Calculated results with some random noise added

- Hf0.5Zr0.5O2 in hafnia's polar orthorhombic form, with Hf and Zr in alternate (001) planes, W on Hf's site next to Y on Hf's site: approximate HSE06 binding energy (positive if they attract) (W_Hf(+2) + Y_Hf(-1) → W_Hf–Y_Hf(+1)) 0.3 eV
- 4H-SiC, silicon replacing a carbon atom beside sulfur substituting for carbon: approximate HSE06 fixed-charge binding energy (q = +1) 0.38 eV
- alpha-Al2O3, C on O's site: approximate HSE06 thermodynamic charge transition level (+2/0) from the valence band 2.81 eV
- baddeleyite (ZrO2), aluminum replacing a zirconium atom next to a Mg_Zr substitution: approximate HSE06 (remark: the host may rearrange around Al_Zr–Mg_Zr(+2); the host may rearrange around Al_Zr–Mg_Zr(+1)) charge transition level (+2/+1) below the conduction band minimum 4.78 eV
- rhombohedral LaAlO3 (R-3c), Hf replacing an Al atom paired with N on the O site: approximate HSE06 (remark: Hf_Al–N_O(+4) has rearranged away from the named sites; Hf_Al–N_O(+4) may not be converged) binding energy (positive if they attract) (Hf_Al(+1) + N_O(+3) → Hf_Al–N_O(+4)) -0.3 eV
- monoclinic HfO2, single Mg atom replacing Hf immediately neighbouring one Sn atom in place of a host Hf atom: approximate HSE06 binding energy associated with Mg_Hf(-2) + Sn_Hf(0) → Mg_Hf–Sn_Hf(-2) 0.33 eV
- bixbyite In2O3 (Ia-3), O_i interstitial: approximate HSE06 thermodynamic +2/+1 level above the valence band 1.02 eV
- GaP, Cl atom at an interstitial site, q = -1, zinc-blende: approximate HSE06 migration barrier (in all three dimensions) 0.92 eV
- SiGe, ordered as zinc blende (the real alloy is random), Si vacancy paired with a F atom at an interstitial site: approximate HSE06 (remark: v_Si–F_i(+1) can rearrange into a lower defect; F_i(+1) can rearrange into a lower defect; F_i can rearrange into a lower defect) Fermi-level-dependent binding energy at the valence band's top 1.53 eV
- diamond cubic Si, interstitial C atom as a nearest neighbour of interstitial C: approximate HSE06 binding energy for E_F pinned at the valence band's top 2.2 eV
- WSe2 (P63/mmc), interstitial Mg, q = +2, bulk 2H: approximate HSE06 energy barrier for diffusion (excluding formation) (within the (0 0 1) plane) 0.95 eV
- diamond, Al_C substitutional defect as a nearest neighbour of Al occupying one C site: approximate HSE06 binding energy for E_F pinned at mid-gap -0.27 eV
- wurtzite AlN, C_N-V_Al complex: approximate HSE06 (remark: C_N–v_Al(+4) can rearrange into a lower defect; C_N–v_Al(+4) may not be converged; C_N–v_Al(+3) can rearrange into a lower defect; C_N–v_Al(+3) may not be converged; C_N–v_Al can rearrange into a lower defect) +4/+3 charge-state transition energy above the VBM 0.43 eV
- diamond-cubic Ge (Fd-3m), C-on-Ge substitution in the first coordination shell of Si occupying one Ge site: approximate HSE06 complex binding energy for total charge 0 -0.02 eV
- β-Ga2O3, one Al atom in place of a host Ga atom in the first coordination shell of Mg on the Ga sublattice: approximate HSE06 (0/-1) level measured from the valence band maximum 0.59 eV
- h-BN, B substituting for N as a nearest neighbour of the Al-on-B substitution: approximate HSE06 (remark: Al_B–B_N(+4) may not be converged; B_N(+1) may not be converged) binding energy (positive if they attract) (Al_B(0) + B_N(+1) + 3 h⁺ → Al_B–B_N(+4)) 3.52 eV
- quartz-type GeO2, Al substituting for Ge paired with Y at a Ge site: approximate HSE06 (remark: Al_Ge–Y_Ge can rearrange into a lower defect; Y_Ge can rearrange into a lower defect) binding energy (positive if they attract) (Al_Ge(-1) + Y_Ge(0) → Al_Ge–Y_Ge(-1)) 0.41 eV
- GaAs (F-43m), migration of interstitial S, zinc-blende, charge 0: approximate r2SCAN diffusion barrier (in all three dimensions) 0.8 eV
- GaN, Pt(i)(0), wurtzite: approximate r2SCAN rate-limiting migration barrier (within the (0 0 1) plane) 1.15 eV
- rutile SnO2, N_O-V_O pair: approximate HSE06 binding energy (positive if they attract) (N_O(0) + v_O(+2) → N_O–v_O(+2)) 0.36 eV
- LiTaO3 (R3c), Mn migration by the interstitial mechanism, rhombohedral, charge +3, unpaired electrons: 4: approximate r2SCAN diffusion barrier (within the (0 0 1) plane) 1.8 eV
- crystalline InGaZnO4, with Ga and Zn ordered in rows, Mg-on-Zn substitution paired with W on the In sublattice at nearest-neighbour distance: approximate HSE06 (remark: Mg_Zn–W_In(+3) may not be converged) ε(+3/+2) measured down from the conduction band edge 1.03 eV
- beta-Si3N4 (P63/m), Ge substituting for Si paired with a vacancy on the Si site: approximate HSE06 (remark: Ge_Si–v_Si(-4) may not be converged; Ge_Si–v_Si can rearrange into a lower defect; v_Si(-4) may not be converged; v_Si can rearrange into a lower defect) binding energy evaluated at the conduction band's bottom -1.75 eV
- MgO (Fm-3m), Ga at a site normally held by Mg next to one N atom in place of a host O atom: approximate HSE06 (remark: Ga_Mg–N_O(+4) may not be converged) transition level above valence band (+4/+2) -0.06 eV
- AlAs, interstitially diffusing Pd in the 0 charge state, zinc-blende: approximate r2SCAN (remark: The lowest form's or the saddle's largest moves, in the smaller cell and then in HSE06, add up to over 0.8 Å, so HSE06's value is less sure) rate-limiting migration barrier (in all three dimensions) 0.19 eV
- wurtzite ZnO, V_O-V_Zn complex: approximate HSE06 (remark: at or just beyond a band edge in HSE06) ε(0/-2) referenced to the valence band edge 2.74 eV
- TiO2 (P42/mnm), Cu_i in charge state +1, rutile: approximate HSE06 migration barrier (along [0 0 1]) 0.31 eV
- tetragonal SrTiO3, nearest-neighbor pair of a V_Sr vacancy and Nb substituting for Ti: approximate HSE06 (remark: sensitive to the host's soft mode; the perfect host can distort, which the reference lacks; the host may rearrange around Nb_Ti–v_Sr(+2); a lower state of Nb_Ti–v_Sr(+2) may be missing) transition level above valence band (+2/-1) 1.61 eV
- α-quartz SiO2, N substituting for O next to a Li_i interstitial: approximate HSE06 transition level above valence band (+1/0) 2.93 eV